formula & symmetry & method & predicted bandgap energy [eV] \\
\hline
Al13ZnCoO23 & P-1 & ML-DFT (r2SCAN) & 0.58 \\
YbGa & C2/m & ML-r2SCAN+rVV10 & 0.00 \\
Eu₃TaAs₃O & Pnma & ML-r2SCAN+rVV10 & 0.00 \\
SrNb₂Ru₄Si₄ & P2₁/m & ML-DFT (r2SCAN) & 0.00 \\
Cs₂NaCrFe₂O₉ & C2/c & ML-r2SCAN+U & 1.11 \\
Rb₃SeS₂ & Pbam & ML-DFT (r2SCAN) & 1.67 \\
HfV4Zn10Ni6Au4 & P-6m2 & ML-DFT (r2SCAN) & 0.00 \\
ScPd5Zn2 & I4/mmm & ML-DFT (r2SCAN) & 0.00 \\
MgAg₆Ga₂ & C2/m & ML-BEEF-vdW & 0.00 \\
WSiSe & P4/nmm & ML-r2SCAN+D4 & 0.00 \\
SrCo₁₂Re₃Bi₂Os₁₂Rh₆ & P4/nmm & ML-DFT (r2SCAN) & 0.00 \\
La₆Al₄P₄Rh₁₇ & Cmmm & ML-DFT (r2SCAN) & 0.00 \\
Sc3Ta6C7 & P-31m & ML-DFT (PBEsol) & 0.00 \\
Mn₂AsTe & I4̄2d & ML-DFT (r2SCAN) & 0.00 \\
HfZrTiN4 & P-1 & ML-DFT (r2SCAN) & 0.80 \\
Ba₃SrIn₄Pd₂₄ & R3 & ML-DFT (r2SCAN) & 0.00 \\